Estimates, from a fitted model

# ML-estimated thermal conductivity κ [W/(m K)]; ML-estimated average volume per atom [Å^3]; ML-estimated characteristic Debye temperature [kelvin]
NiO0.85Te0.15 8.6, 10.55, 426
Bi2Zn(SeO3)4 0.96, 14.86, 248
MnAsSe3 3.41, 23.8, 195
LaSi2RuSe2O5 2.90, 16.13, 332
Ba4LiSb3O12 2.25, 13.97, 393
Cd0.59Sr0.41F2 1.94, 14.41, 320
Ta2Te4Si 1.72, 25.9, 189
GdAs2Au (Pnma) 9.6, 20.5, 223
K2Zr2As 6.7, 30.4, 207
Cs2Ni3S4 1.73, 24.4, 181
Pb0.67Sn0.33O 2.60, 19.20, 211
Si0.84Sn0.16 22.9, 21.8, 468
Mg2Ge0.81Si0.19 3.91, 21.6, 494
K8SiSe6 0.83, 32.2, 181
Hg0.3448Cd1.3792H2.447I 0.81, 21.7, 127
KAg2I3 0.187, 36.0, 102